Learned estimates of DFT results for real and hypothetical materials.

With ML-r2SCAN with HSE06 band edges, we obtain for the RhGa/CdTe(001) interface (remark: this method failed a lab check) an electron barrier of 0.44 eV.

Calculations on the Ti2Pd3/GaN(000-1) interface with ML-r2SCAN with HSE06 band edges (remark: this method failed a lab check) yield an electron barrier of 0.85 eV.

With ML-r2SCAN with HSE06 band edges, we obtain for the TaNi2/InAs(110) interface (remark: this method failed a lab check) an electron barrier of -0.46 eV.

With ML-r2SCAN with HSE06 band edges, we obtain for the Y3Ge5/β-Ga2O3(001) interface (remark: this method failed a lab check) an electron barrier of -0.02 eV.

Calculations on the Tb/GaN(000-1) interface with ML-r2SCAN with HSE06 band edges (remark: this method failed a lab check; 4f levels left out) yield an electron barrier of 0.38 eV.

Calculations on the YB2/AlGaSb2(001) interface with ML-r2SCAN with HSE06 band edges (remark: this method failed a lab check) yield an electron barrier of 0.38 eV.

Calculations on the ScRh3/c-BN(110) interface with ML-r2SCAN with HSE06 band edges (remark: this method failed a lab check) yield an electron barrier of 2.96 eV.

Calculations on the Mo2B/AlN(0001) interface with ML-r2SCAN with HSE06 band edges (remark: this method failed a lab check) yield an electron barrier of 2.51 eV.